Values estimated by a neural network (not first-principles results):

Calculations on Rb2BaTa2O7 [I4/mmm] with ML-r2SCAN shifted to the HSE06 gap yield a Δn at 589 nm of 0.049.

With ML-r2SCAN+rVV10 shifted to the HSE06 gap, we obtain for CsNa2AcLa2Sn3S12 [P-1] a Δn at 589 nm of 0.073.

With ML-r2SCAN+rVV10 shifted to the HSE06 gap, we obtain for Ge8H8FNO [Cc] a Δn at 589 nm of 0.172.

Calculations on Ac2HfN2Te2 [I4/mmm] with ML-r2SCAN shifted to the HSE06 gap yield a Δn at 589 nm of 0.145.